We used a machine-learned model to estimate what the named method would give for every value below; these are not calculations or measurements. Some random noise has been added.

For a defect pair in silicon with interstitial Zn next to Al at an interstitial site, we find the ML-predicted HSE06 pair binding energy (neutral charge states, negative if unbound) to be 0.50 eV.
Our ML-predicted r2SCAN estimate of the relaxed work of separation for Nb(110) in contact with CuAl2-type Ta2B(101) across an interface containing a sheet density of 3.4e14 N atoms per cm² (remark: not checked against measurements) is 4.1 J/m².
Method: ML-predicted HSE06; property: incremental interstitial binding energy; structure: the complex formed when the W_i defect joins a vacancy whose nearest neighbours include three Bi in Si (Fd-3m) (remark: all defects neutral); value: about 1.6 eV.
The pairwise binding energy for the Ag_Si substitutional defect next to Sc substituting for Ge in SiGe, ordered as zinc blende (the real alloy is random) (remark: all defects neutral), according to ML-predicted HSE06, is 1.65 eV.
ML-predicted r2SCAN | interstitial C at the boundary between Si(001) and a film of HfGe2 (C49) (remark: an idealized interface) | segregation energy (dopant energy at the best interface site minus that inside the semiconductor) | about -2.50 eV
We consider the Co_Ti substitutional defect and the Pt interstitial on neighbouring sites in rutile TiO2, for which the ML-predicted HSE06 pair dissociation energy (energy needed to split the neutral pair into isolated neutral defects) is about 3.4 eV.
The ML-predicted r2SCAN+rVV10 result for the interfacial work of separation (both surfaces relaxed, impurity retained by the one that binds it more strongly) of a film of Cu(001) on α-cristobalite-type SiO2(101) with C at a coverage of 2/3 ML at the interface (remark: this method failed a lab check: a work of adhesion's change between two substrates) is 0.23 J/m².
What does ML-predicted HSE06 give for the binding energy (separated minus paired, all defects neutral) of Ba substituting for Ga paired with the Sc interstitial at nearest-neighbour distance in β-Ga2O3? 4.2 eV.
In the case of the first-neighbour pair formed by the Te_As substitutional defect and Al at a site normally held by Ga in zinc-blende GaAs, the binding energy (energy released when two neutral defects form a neutral pair) from ML-predicted HSE06 is about 0.79 eV.
For the pairwise binding energy of the 1NN complex of the V_Si defect with a single Ru atom replacing Si in SiC (F-43m) (remark: all defects neutral), ML-predicted HSE06 yields 1.17 eV.
For the 1NN complex of the Y-on-Hf substitution with Co occupying one Zr site in Hf0.5Zr0.5O2 in hafnia's polar orthorhombic form, with Hf and Zr in alternate (001) planes, we find the ML-predicted HSE06 pair stabilization energy (energy saved by combining two neutral defects into a neutral complex) to be 0.5 eV.
The defect-pair binding energy for the first-neighbour pair formed by Cr at a site normally held by Ga and vanadium at an interstitial site in wurtzite GaN (remark: all defects neutral), according to ML-predicted HSE06, is 2.6 eV.
For a system consisting of the nearest-neighbour configuration of Ti occupying one Mo site and Zr substituting for Mo in monolayer MoS2 (remark: all defects neutral), the ML-predicted HSE06 pair binding energy is 0.82 eV.
The table lists the ML-predicted HSE06 neutral-interstitial binding energy for Ta at an interstitial site bound to the Se2V cluster in silicon as 1.64 eV.
The ML-predicted r2SCAN work of adhesion (energy per area to part the interface into relaxed surfaces, leaving the impurity where the energy is lower) for the interface between CuZn(110) and TaN(001) (rock salt structure) containing 1.7e14 atoms/cm² of O (remark: not checked against measurements) is about 1.1 J/m2.
